Surrogate-model predictions

Q: What does surrogate HSE06 give for a Ge–Se defect pair (Ge_Si–Se_O) in low quartz (silicon(IV) oxide)?
A: The pairing energy for neutral defects (energy cost of separating the pair) is 0.53 eV.

Q: What does ML-predicted HSE06 give for a defect pair of a Sn-on-Si substitution and a vanadium-on-Si substitution in 4H-carborundum (space group P63mc, hexagonal)?
A: The pairing energy for Sn_Si[0] + vanadium_Si[+1] ⇌ (Sn_Si–vanadium_Si)[+1] (energy cost of separating the pair) is 0.12 eV.